Learned estimates of DFT results for materials that may not exist:

At the ML-r2SCAN meta-GGA level, the (010) surface of Sc5SiS4 (Immm) shows a WF of 3.02 eV.
At the ML-HSE06 hybrid DFT level, RbIO₄ (I4₁/a) shows an estimated VBM–CBM gap of 4.59 eV.
At the ML-r2SCAN+rVV10 level, Ca(001)/Ni₂B(101) (remark: this method failed a lab check) shows a work of separation (WoS) of 2.59 J m-2.
According to ML-r2SCAN0, DyBO₃ (P1̄) has a high-frequency relative permittivity of 3.10.
At the ML-r2SCAN+rVV10 level, a-Al₂O₃-P₂O₅-SiO₂ (26.1 mol% SiO₂ and 15.7 mol% P₂O₅, balance Al₂O₃) (remark: a learned potential made the glass) shows a material density of 2.80 g/cm³.
According to ML-HSE06 + spin-orbit coupling, the Ge₀.₃₁₂₅Si₀.₆₈₇₅–Ge₀.₀₃₁₂₅Si₀.₉₆₈₇₅ heterointerface, coherently strained to (001)-oriented Si₀.₅Ge₀.₅ (remark: this method failed a lab check) has a conduction band offset ΔE_c (positive if lower in Si₀.₆₈₇₅Ge₀.₃₁₂₅) of -0.25 eV.
At the ML-r2SCAN+rVV10 with HSE06 band edges level, Pm-3m Ca3SnO(110) on P63/mmc BaAgP(0001) shows a valence band offset ΔE_v (positive if lower in BaAgP) of 0.57 eV.
At the ML-r2SCAN meta-GGA level, ZrO₂ covered by Ru₃Pb (remark: a learned potential made the glass) shows an unrelaxed W_sep of 0.36 J m-2.
At the ML-r2SCAN with HSE06 band edges level, Zr_Be in Be₂Ge₂AsN₃ (C2) (in the growth that favours it most) (remark: further charges may be stable) shows a defect formation energy at mid-gap of 3.86 eV.
At the ML-r2SCAN, quasi-harmonic to first order level, CsYLa₄Zr₂N₈ (R3̄m) shows a direction-averaged linear expansion coefficient α_L(300 K) computed with the r2SCAN functional of 11.3 ×10⁻⁶ K⁻¹.
According to ML-r2SCAN meta-GGA, neutral v_V in VPt (Cmmm) (V-rich) has a formation energy E_f of 2.54 eV.
At the ML-r2SCAN meta-GGA level, Ag₂Fe₂Co₂GaAl (P4̄m2) shows an estimated VBM–CBM gap of 0.00 eV.
According to ML-r2SCAN+rVV10, Cs6LiSc14As7Te14 (R-3) has a G of 24.3 GPa.
According to ML-r2SCAN+rVV10, the (101) surface of Sc6Cu2O (P21/c) has a WF of 3.63 eV.
At the ML-HSE06 hybrid DFT level, Mg₂ScTaO₆(011̄2) surface (R3) (from the bulk band edges) shows an IP of 7.24 eV.
According to ML-r2SCAN meta-GGA, Sm₆IrO₁₂(101̄1) surface (R3̄) (from the bulk band edges) (remark: 4f levels left out) has an IP of 5.80 eV.
According to ML-r2SCAN meta-GGA, GeWO₄ (Pnna) (temperature: 300) has a lattice contribution to the thermal conductivity at 300 K (directional average, single isotope per element, r2SCAN + BTE) of 2.31 W m⁻¹ K⁻¹.
At the ML-DD-r2SCANH with spin-orbit coupling level, BaRh₂O₄ (Pnma) shows an estimated VBM–CBM gap of 2.48 eV.
According to ML-r2SCAN meta-GGA, Mn/Li site exchange in LiAc₆MnCd₃NiO₁₆ (P1) (charge: 0) has a defect formation energy E_form of a closely spaced antisite pair of 0.78 eV.
At the ML-r2SCAN on a learned potential's paths level, Te migration by the interstitial mechanism in Hf9Mo4Te (P63/mmc) (path: the easiest) shows a migration energy of 1.74 eV.
At the ML-r2SCAN meta-GGA level, the (110) surface of AgVO3 (C2/c) shows an IP of 6.91 eV.
According to ML-HSE06 hybrid DFT, Hᵢ in HgMoO₄ (P4̄m2) (remark: further charges may be stable) has a (1+/0) charge transition level above the VBM of 2.85 eV.
According to ML-r2SCAN and r2SCAN+rVV10, Al2Zn2SiGeP6 (Cm) has a static ε_r of 10.7.
At the ML-r2SCAN+rVV10 level, a-SiO₂-MgO-Al₂O₃ (20.3 mol% MgO and 7 mol% Al₂O₃, balance SiO₂) (remark: a learned potential made the glass) shows a ΔE_form of -2.99 eV per atom.